Values estimated by a neural network for possibly hypothetical materials (not calculations)

We ran ML-r2SCAN+rVV10 on the Ta₂B(101) (CuAl2 type)–Sn(100) interface (remark: this method failed a lab check) and found that its work of separation is 2.99 J/m^2.
When an amorphous Ca₀.₉Mg₀.₁O gate dielectric on GaN is calculated with ML-r2SCAN with hybrid band edges (remark: a learned potential made the glass; this method failed a lab check), the conduction-band offset ΔEc (barrier for electrons) is 1.04 eV.
We ran ML-r2SCAN meta-GGA on Ca₇W₄O₁₉ (C2/m, monoclinic) and found that its average electron effective mass is 1.66 mₑ.
We ran ML-r2SCAN meta-GGA on AlN(0001̄) with a PtBi overlayer and found that its interfacial energy γ is 2.02 J/m^2.